Estimates, from a fitted model

# ML-estimated polycrystalline bulk modulus [GPa]; ML-estimated Debye temperature [kelvin]; ML-estimated volume per atom [Å³ per atom]; ML-estimated melting point [kelvin]
GaCoB2O6 is 200, 730, 8.44, 1484
Cu2Nb2O7 is 90, 400, 12.36, 1639
cubic W2Pr2O7 (Fd-3m) is 170, 420, 13.02, 2041
AgScSe2 is 61, 220, 22.1, 1408
Mg0.997Al1.998Cr0.002Sr0.003O4 is 200, 870, 9.31, 2286
Dy6Mg5 is 43, 220, 27.5, 1150
cubic S0.02Na1.98Ga (Pn-3m) is 19, 230, 27.3, 633
NiIrGd2O6 is 180, 360, 11.74, 1817
rhombohedral K2MgPb2O6 (R-3m) is 70, 290, 15.37, 1248
Ir0.95Rh0.05 is 350, 410, 14.11, 2594
ErBrO is 45, 230, 20.0, 1697
SbSe (Pnma) is 34, 190, 27.7, 871
Nb4GaO8 is 190, 480, 12.13, 1884
NdGaSbO0.9F0.1 (P4/nmm) is 71, 230, 21.4, 1436
CoB12 is 220, 1100, 7.11, 1932
cubic Hf0.9Ta0.1N0.994 (Fm-3m) is 280, 440, 11.48, 3445